Output of a DFT surrogate for known or invented materials.

GeAsSbSe glass (atomic ratio Ge:As:Sb:Se = 9:14:8:69) | ML-r2SCAN+D3 (remark: a learned potential made the glass) | formation energy -0.08 eV/atom
amorphous Ge26Si14S45Se15 | ML-r2SCAN+D3 (remark: a learned potential made the glass) | formation energy -0.36 eV/atom
Y12.1Al8.2Si7.8Ta7.4O64.5 glass | ML-DFT (r2SCAN) (remark: a learned potential made the glass) | formation energy -3.28 eV/atom
Si17.9Al10.2Y8.4O63.6 glass | ML-DFT (r2SCAN) (remark: a learned potential made the glass) | formation energy -3.18 eV/atom
Si30.3Sr4.5O65.2 glass | ML-DFT (r2SCAN) (remark: a learned potential made the glass) | formation energy -2.97 eV/atom
Si18Ta9.2Y5.6O67.3 glass | ML-DFT (r2SCAN) (remark: a learned potential made the glass) | formation energy -3.06 eV/atom
GeTeSeS glass (atomic ratio Ge:Te:Se:S = 46:12:17:25) | ML-r2SCAN+D3 (remark: a learned potential made the glass) | formation energy -0.12 eV/atom
La15.4Si10.6Al7.7Ta2.9O63.3 glass | ML-DFT (r2SCAN) (remark: a learned potential made the glass) | formation energy -3.36 eV/atom